{"formula": "Cmcm Hf3AlN(001) on Fm-3m CdF2(111)", "xc": "ML-r²SCAN+rVV10", "remark": "this method failed a lab check", "W_sep [J/m2]": 2.4}
{"formula": "CuVO4", "sg": "C2/c", "xc": "ML-r²SCAN+U", "predicted E_gap [eV]": 0.9}
{"formula": "monoclinic Sr2B2O5(100) deposited on cubic NaH(100)", "xc": "ML-r²SCAN+rVV10", "remark": "this method failed a lab check", "W_sep [J/m2]": 0.5}
{"formula": "Ca2GaSnN3", "sg": "P21/c", "xc": "ML-r²SCAN", "shear elastic modulus [GPa]": 51}
{"formula": "B3O3N", "sg": "R32", "case": "(10-10) face", "xc": "ML-r²SCAN", "valence band maximum below the vacuum level [eV]": 7.1}
{"formula": "Sr2GaO4", "sg": "I41/acd", "case": "(001) face", "xc": "ML-r²SCAN", "vacuum work function [eV]": 4.1}
{"formula": "GaSb–In0.4375Al0.5625As0.4375Sb0.5625 heterointerface grown on InAs(110)", "xc": "ML-HSE06+SOC", "remark": "this method failed a lab check", "conduction band offset of In0.4375Al0.5625As0.4375Sb0.5625 with respect to GaSb [eV]": 0.0}
{"formula": "Rh2GeO5", "sg": "Pbam", "case": "(201) surface", "xc": "ML-r²SCAN", "valence band maximum below the vacuum level [eV]": 5.6}
{"formula": "Zn2P2S6", "sg": "Fmm2", "xc": "ML-HSEsol", "static ε_r": 9}
{"formula": "Hg-doped Ru at 650 K", "xc": "ML-r²SCAN", "free energy change per solute atom on segregation from the bulk to grain boundaries [eV]": -0.9}
{"formula": "HfN(100)/1L-arsenene contact", "xc": "ML-r²SCAN+rVV10 with HSE06 band edges", "remark": "this method failed a lab check", "Φ_Bn [eV]": 0.4}
{"formula": "PtCu2", "sg": "Fd-3m", "case": "(310) face", "xc": "ML-r²SCAN", "vacuum work function [eV]": 4.9}
{"formula": "amorphous ZrxHf1−xO2 (x = 0.9)/1L-MoSe2", "xc": "ML-r²SCAN with hybrid band edges", "remark": "a learned potential made the glass; this method failed a lab check", "conduction band offset (CBO, Zr0.9Hf0.1O2 relative to MoSe2) [eV]": 1.5}
{"formula": "B-doped Al at 500 K", "xc": "ML-r²SCAN", "free energy change per solute atom on segregation from the bulk to grain boundaries [eV]": -0.8}
{"formula": "GaAs–In0.5Al0.5As0.25P0.75 heterointerface grown on InP(001)", "xc": "ML-HSE06+SOC", "remark": "this method failed a lab check", "valence band offset of GaAs with respect to In0.5Al0.5As0.25P0.75 [eV]": 0.6}
{"formula": "Ca3AsCl3", "sg": "Pm-3m", "case": "sulfur substituting for chlorine, at the defect's most favorable μ limit", "xc": "ML-r²SCAN+rVV10 with HSE06 band edges", "remark": "further charges may be stable", "ΔH_f (E_F = E_VBM + E_g/2) [eV]": 0.5}
{"formula": "glassy Si0.61Zr0.23B0.16O1.92", "xc": "ML-r²SCAN+rVV10", "remark": "a learned potential made the glass", "Young's modulus (Y) [GPa]": 62}
{"formula": "Ba5Au2O8", "sg": "I4/mmm", "case": "barium self-interstitial", "xc": "ML-HSE", "remark": "further charges may be stable", "(+/0) defect level above the top of the valence band [eV]": 2.2}
{"formula": "ScCo4Sb2", "sg": "P42/mnm", "case": "Co_i diffusion, path: the easiest", "xc": "ML-r²SCAN on a learned potential's paths", "barrier height for migration [eV]": 0.7}
{"formula": "cubic InTe(100) on cubic GaAs(110)", "xc": "ML-r²SCAN+rVV10 with HSE06 band edges", "remark": "this method failed a lab check", "Φ_Bn [eV]": 0.8}
{"formula": "Cs8Sb2Te", "sg": "Immm", "case": "(101) face", "xc": "ML-r²SCAN+rVV10", "γ_surf [J/m2]": 0.2}
{"formula": "La2Pd3Al", "sg": "P63/mmc", "xc": "ML-r²SCAN", "shear elastic modulus [GPa]": 28}
{"formula": "BeIn2O4", "sg": "Pnma", "case": "S on Be's site, in the growth that favours it most", "xc": "ML-r²SCAN with HSE06 band edges", "remark": "further charges may be stable", "ΔH_f (E_F = E_VBM + E_g/2) [eV]": 1.5}
{"formula": "Ir in Pd at 550 K", "xc": "ML-r²SCAN", "free energy change per solute atom on segregation from the bulk to grain boundaries [eV]": -0.1}
{"formula": "Al22Pd20Pb3", "sg": "P21212", "case": "(011) face", "xc": "ML-RPBE", "γ_surf [J/m2]": 0.9}
{"formula": "NiHgPS4", "sg": "P-1", "case": "300 K", "xc": "ML-r²SCAN+rVV10", "isotopically pure lattice thermal conductivity [W/m-K]": 1.0}
{"formula": "grossular garnet Ca3Al2Si3O12", "xc": "ML-r²SCAN", "shear elastic modulus [GPa]": 107}
{"formula": "glassy silicon boron hafnium oxynitride (B/(Si+B+Hf) = 0.09, Hf/(Si+B+Hf) = 0.05, N/(N+O) = 0.38)", "xc": "ML-r²SCAN+rVV10", "remark": "a learned potential made the glass", "formation energy [eV per atom]": -2.1}
{"formula": "glassy Y0.35In0.28Sn0.26Zn0.11O1.575", "xc": "ML-r²SCAN+rVV10", "remark": "a learned potential made the glass", "formation energy [eV per atom]": -2.5}
{"formula": "Bi2SeS2", "sg": "R3m", "xc": "ML-QSGW", "predicted E_gap [eV]": 1.3}
{"formula": "Dy on a GaSb(001) substrate", "xc": "ML-r²SCAN", "specific interfacial energy [J/m2]": -2.7}
{"formula": "W2O3", "sg": "Ia-3", "xc": "ML-HSE", "predicted E_gap [eV]": 1.0}